Approximate values from a learned model for possibly hypothetical materials (not first-principles results)

Calculations on Ag2SO4(011) covered by NaBr(100) with ML-r2SCAN+rVV10 with HSE06 band edges yield a barrier height for holes going from the film to the substrate of -0.49 eV. With ML-r2SCAN on a learned potential's paths, we obtain for Zn vacancy diffusion in TaZn2 in #194 (path: the easiest) a migration barrier of 0.69 eV. With ML-r2SCAN+rVV10 with HSE06 band edges, we obtain for AgIn5Se8(001) covered by AlN(11-20) a barrier height for holes going from the film to the substrate of -0.46 eV. Calculations on Ba6Ca7Mn2Si2Pt4 in #8 with ML-DFT-r2SCAN yield an estimated Eg of 0.00 eV.